Calculated results with some random noise added

Q: What does approximate HSE06 give for Si on Ga's site next to Si on Ga's site in monoclinic Ga2O3?
A: The binding energy for all-neutral constituents is -0.45 eV.

Task: estimate the approximate HSE06 result for substitutional indium on the hafnium sublattice paired with substitutional silicon on the hafnium sublattice in monoclinic HfO2 (P21/c).
Answer: 0/-1 level, VBM-referenced 0.82 eV

Task: estimate the approximate HSE06 result for B occupying one Si site as a nearest neighbour of C occupying one Si site in β-Si3N4.
Answer: ε(-1/-2) referenced to the valence band edge 4.42 eV

Task: estimate the approximate HSE06 result for Be on Ga's site next to Sn on Ga's site in wurtzite GaN.
Answer: binding energy of the pair in charge state 0 0.24 eV

Task: estimate the approximate HSE06 result for the Al_Ti-V_O complex in tetragonal SrTiO3 (remark: sensitive to the host's soft mode; the perfect host can distort, which the reference lacks).
Answer: energy of the +2/+1 transition below the conduction band bottom 3.13 eV

Task: estimate the approximate HSE06 result for a complex of Y on the Zr site and an O vacancy in HfZrO4 (Pc) (an ordered alloy).
Answer: binding energy of the +2 complex 0.44 eV

Q: What does approximate r2SCAN give for interstitially diffusing He in Co (hcp)?
A: The migration barrier (in all three dimensions) is 0.54 eV.

Task: estimate the approximate r2SCAN result for Pt-site Ru with an adjacent Pt vacancy in fcc Pt (remark: The final single points moved r2SCAN's barrier by -0.27 eV, so it depends on the k-points, or on which electronic state a run finds).
Answer: activation energy for migration (in all three dimensions) 1.74 eV

Task: estimate the approximate HSE06 result for Cr migration by the interstitial mechanism in BN (F-43m) (zinc-blende, charge 0) (remark: At the highest saddle the closed shell isn't the lowest electronic state).
Answer: migration barrier (in all three dimensions) 4.02 eV

Task: estimate the approximate HSE06 result for mobile interstitial Sb [-1] in garnet Y3Al5O12 (remark: In r2SCAN a form with the displaced host atom further from the guest, or the host further rearranged, lies up to 0.4 eV below the lowest compact form; The lowest form's or the saddle's largest moves, in the smaller cell and then in HSE06, add up to over 0.8 Å, so HSE06's value is less sure).
Answer: migration barrier (in all three dimensions) 0.76 eV

Task: estimate the approximate HSE06 result for one Ti atom in place of a host Al atom with S at a site normally held by N as its nearest neighbour in wurtzite AlN.
Answer: binding energy (positive if they attract) (S_N(+1) + Ti_Al(0) → S_N–Ti_Al(+1)) 0.37 eV

Task: estimate the approximate HSE06 result for As on C's site next to interstitial H in cubic diamond (C) (remark: As_C–H_i(+2) is lower with its parts further apart).
Answer: binding energy at E_F = the valence band's top -1.02 eV

Q: What does approximate r2SCAN give for N migration by the vacancy mechanism in SnO (P4/nmm) (tetragonal, on O's site, paired with a vacancy of O, charge -1) (remark: In r2SCAN, at the highest saddle, a mostly filled level lies 0.15 eV above the host's conduction edge, so with that method's gap the defect may not hold this charge there)?
A: The migration barrier (within the (0 0 1) plane) is 1.79 eV.

Q: What does approximate HSE06 give for the C_O-F_O pair in α-quartz SiO2 (remark: C_O–F_O(0) has rearranged away from the named sites)?
A: The pair binding energy at total charge 0 is 4.97 eV.

Q: What does approximate r2SCAN give for Br(i) in charge state +1 in germanium?
A: The migration energy (in all three dimensions) is 2.16 eV.

Task: estimate the approximate r2SCAN result for B migration by the interstitial mechanism in SiC (P63mc) (4H, charge +3).
Answer: migration energy (within the (0 0 1) plane) 1.73 eV